Neural-network predictions (not simulated directly):

We ran ML-DFT-r2SCAN on La2BeN2F2 (I4/mmm) (remark: without LO-TO splitting) and found that its highest optical phonon frequency at Γ is 801 1/cm. When Cs3Au3As2 (R-3m) is calculated with ML-DFT-r2SCAN (remark: without LO-TO splitting), the highest optical phonon frequency at Γ is 227 1/cm. When K5TaTl6F28 (P21/c) is calculated with ML-DFT-r2SCAN (remark: without LO-TO splitting), the highest optical phonon frequency at Γ is 575 1/cm. When Ga4V2O11 (P213) is calculated with ML-DFT-r2SCAN (remark: without LO-TO splitting), the highest optical phonon frequency at Γ is 1017 1/cm. When BaFeBP2O8(OH)2 (C2/c) is calculated with ML-r²SCAN+U (remark: without LO-TO splitting), the highest optical phonon frequency at Γ is 3492 1/cm. When Na6MnN3 (P63/mcm) is calculated with ML-DFT-r2SCAN (remark: without LO-TO splitting), the highest optical phonon frequency at Γ is 833 1/cm. We ran ML-r²SCANh on MgGe2O5 (P21/c) (remark: without LO-TO splitting) and found that its highest optical phonon frequency at Γ is 901 1/cm. When LaGaTeO6 (P1) is calculated with ML-DFT-r2SCAN (remark: without LO-TO splitting), the highest optical phonon frequency at Γ is 744 1/cm. When Ca2Zn2As3 (C2/m) is calculated with ML-r²SCAN+rVV10 (remark: without LO-TO splitting), the highest optical phonon frequency at Γ is 267 1/cm. When MgWN2 (P63/mmc) is calculated with ML-DFT-HSE06 (remark: without LO-TO splitting), the highest optical phonon frequency at Γ is 816 1/cm. When orthorhombic perovskite YCoO3 is calculated with ML-r²SCAN+U (remark: without LO-TO splitting), the highest optical phonon frequency at Γ is 671 1/cm. When LiGe2B (P42/nmc) is calculated with ML-DFT-r2SCAN (remark: without LO-TO splitting), the highest optical phonon frequency at Γ is 647 1/cm. When La2CoNiO6 (P21/c) is calculated with ML-r²SCAN+U (remark: without LO-TO splitting), the highest optical phonon frequency at Γ is 596 1/cm. When NaTi2SbO6 (P4mm) is calculated with ML-PBEsol+U (remark: without LO-TO splitting), the highest optical phonon frequency at Γ is 870 1/cm. We ran ML-r²SCANh on CaBi2Ta2O9 (I4/mmm) (remark: without LO-TO splitting) and found that its highest optical phonon frequency at Γ is 874 1/cm. When AuGaZrO4 (Pba2) is calculated with ML-DFT-r2SCAN (remark: without LO-TO splitting), the highest optical phonon frequency at Γ is 752 1/cm.